Rough figures, taken from calculations and perturbed at random.

We report the approximate HSE06 binding energy for Fermi level in the middle of the gap (> 0 is attractive) for a complex of a zinc interstitial and sodium at the zinc position in zincite (zinc oxide) (remark: Na_Zn–Zn_i(+1) has rearranged away from the named sites; a level of Na_Zn may be missing) as 1.99 eV.
We consider P on C's site next to P on C's site in C (Fd-3m) (remark: P_C–P_C(-1) has rearranged away from the named sites; the host may rearrange around P_C–P_C(-1)), for which the approximate HSE06 binding energy for P_C⁰ + P_C⁰ + e⁻ → (P_C–P_C)⁻¹ (> 0 is attractive) is about 3.46 eV.
Within the approximate HSE06 approximation, the binding energy for Fermi level at the conduction band minimum (> 0 is attractive) for a complex of interstitial nitrogen and titanium at the hafnium position in monoclinic hafnium oxide (P21/c, #14) (remark: a lower state of Ti_Hf–N_i(-4) may be missing; Ti_Hf–N_i can rearrange into a lower defect; N_i(-3) can rearrange into a lower defect; the host may rearrange around N_i(-3); N_i can rearrange into a lower defect) takes the value about -0.61 eV.
For a complex of a boron vacancy and beryllium at the boron position in c-boron arsenide, we find the approximate HSE06 binding energy for Fermi level at the valence band maximum (> 0 is attractive) to be about 0.83 eV.
With approximate PBE0, the binding energy for Li_Al⁰ + Si_Al⁺¹ → (Li_Al–Si_Al)⁺¹ (> 0 is attractive) for Li on Al's site next to Si on Al's site in wurtzite AlN (P63mc) is about 0.17 eV.
With the approximate HSE06 functional, the binding energy for O_As⁺¹ + O_As⁺¹ → (O_As–O_As)⁺² (> 0 is attractive) for a complex of oxygen at the arsenic position and oxygen at the arsenic position in zincblende aluminum arsenide works out to 0.18 eV.
In the approximate PBE0 description of Sn on Hf's site next to interstitial Cu in monoclinic HfO2 (P21/c), the binding energy for Sn_Hf⁻² + Cu_i⁺¹ → (Sn_Hf–Cu_i)⁻¹ (> 0 is attractive) is 1.13 eV.
The value we adopt for the approximate r²SCAN binding energy for Si_Al⁺¹ + N_i⁻³ → (Si_Al–N_i)⁻² (> 0 is attractive) of a complex of a nitrogen interstitial and silicon at the aluminum position in wurtzite aluminum nitride (P63mc, #186) (remark: the host may rearrange around Si_Al–N_i(-2)) is about 2.36 eV.
When a complex of zinc at the tin position and aluminum at the tin position in cassiterite (tin dioxide) (remark: the host may rearrange around Al_Sn–Zn_Sn(-1)) is treated with approximate PBE0, the binding energy for Al_Sn⁻¹ + Zn_Sn⁰ → (Al_Sn–Zn_Sn)⁻¹ (> 0 is attractive) is about 0.73 eV.
Turning to a complex of lithium at the zinc position and hafnium at the indium position in IGZO (InGaZnO4) (P2/m, #10, ordered alloy), the approximate HSE06 binding energy for Hf_In⁺¹ + Li_Zn⁰ → (Hf_In–Li_Zn)⁺¹ (> 0 is attractive) amounts to 0.17 eV.
Based on approximate HSE06, the binding energy for Fermi level at the conduction band minimum (> 0 is attractive) for a vacancy of Mg next to a vacancy of O in MgO (Fm-3m) is estimated at about -0.3 eV.
In approximate HSE06, the binding energy for N_O⁺⁴ + Zn_Sn⁺¹ → (N_O–Zn_Sn)⁺⁵ (> 0 is attractive) associated with a complex of zinc at the tin position and nitrogen at the oxygen position in tetragonal rutile tin dioxide (remark: N_O–Zn_Sn(+5) may not be converged; N_O(+4) may not be converged; the host may rearrange around N_O(+4)) is 5.2 eV.
The entry for a vacancy of Al next to a vacancy of O in rhombohedral LaAlO3 (R-3c) records the approximate HSE06 binding energy for Fermi level at the conduction band minimum (> 0 is attractive) as about 0.62 eV.
Approximate HSE06 predicts the binding energy for Fermi level at the valence band maximum (> 0 is attractive) for C on Si's site next to a vacancy of Si in 4H-SiC (P63mc) (remark: C_Si–v_Si(+1) can rearrange into a lower defect; C_Si–v_Si can rearrange into a lower defect; v_Si can rearrange into a lower defect) to be 0.59 eV.
We report the approximate HSE06 binding energy for Fermi level in the middle of the gap (> 0 is attractive) for a complex of tungsten at the molybdenum position and chlorine at the sulfur position in 2H-molybdenum disulfide as -0.25 eV.
According to approximate PBE0, the binding energy for C_Si⁻¹ + P_Si⁺¹ → (C_Si–P_Si)⁰ (> 0 is attractive) for a complex of phosphorus at the silicon position and carbon at the silicon position in β-silicon nitride equals about 1.3 eV.
